Estimates from a network trained on simulations (not calculations)

With ML-r²SCAN+rVV10, we obtain for MgAgN (space group C2/m, #12) (at T = 300 K) a tunnelling percent of conductivity of 3.1.

Calculations on BaMg2Ti3Se3O18 (space group Cm) (at 300 K) with ML-r2SCAN yield a tunnelling percent of conductivity of 19.5.

Calculations on AuSrF6 (space group P-1, #2) (at T = 300 K) with ML-r²SCAN+rVV10 yield a tunnelling percent of conductivity of 13.0.

Calculations on BeCaSc2F10 (space group I4/mmm) (at 300 K) with ML-r2SCAN yield a tunnelling percent of conductivity of 27.2.

With ML-r2SCAN, we obtain for BaLaNbO5 (space group P3, #143) (at T = 300 K) a tunnelling percent of conductivity of 28.9.

With ML-r²SCAN+U, we obtain for As2NiO6 (space group P-1, #2) (at T = 300 K) a tunnelling percent of conductivity of 1.9.

Calculations on SrCaO2 (space group P3121) (at 300 K) with ML-r²SCAN+U yield a tunnelling percent of conductivity of 11.9.

With ML-r²SCAN+rVV10, we obtain for HgS2O6Br2 (space group P3m1, #156) (at T = 300 K) a tunnelling percent of conductivity of 28.0.

Calculations on ordered Hg0.5Zn0.5Se (space group P-4m2, #115) (at T = 300 K) with ML-r2SCAN yield a tunnelling percent of conductivity of 7.3.

With ML-r2SCAN, we obtain for RbCa2(BO3)Br2 (space group R32, #155) (at T = 300 K) a tunnelling percent of conductivity of 16.0.

With ML-r2SCAN, we obtain for Y6FeGe2S14 (space group P3, #143) (at T = 300 K) a tunnelling percent of conductivity of 30.0.

With ML-r²SCAN+U, we obtain for Ba2CrTaS6 (space group Fm-3m, #225) (at T = 300 K) a tunnelling percent of conductivity of 6.2.